Rough figures, taken from calculations and perturbed at random.

We consider B_Al–V_Al in 2H-AlN (remark: B_Al–v_Al can rearrange into a lower defect; v_Al can rearrange into a lower defect), for which the approximate r²SCAN binding energy (positive if they attract) (B_Al(0) + v_Al(-3) → B_Al–v_Al(-3)) is 0.33 eV.
Here the binding energy (positive if they attract) (In_Cd(+1) + Na_Cd(-1) → In_Cd–Na_Cd(0)) for In_Cd–Na_Cd in zinc-blende CdTe (F-43m, cubic) is given by approximate r²SCAN as about 0.44 eV.
The approximate r²SCAN data give the binding energy (positive if they attract) (C_O(+6) + Ti_Zr(0) → C_O–Ti_Zr(+6)) for C_O–Ti_Zr in monoclinic ZrO2 (P21/c, monoclinic) (remark: the host may rearrange around C_O–Ti_Zr(+6); C_O–Ti_Zr(+6) may not be converged; C_O(+6) may not be converged) as 0.77 eV.
Checked the approximate r2SCAN with HSE06 band edges electron barrier for ScGa3 on ZnO(0001) (remark: this method failed its lab check) and got about -0.3 eV.
Approximate r2SCAN+rVV10 work of separation for a film of ScAlCO (01-12) on Sc2O3 (100): about 1.60 J/m².
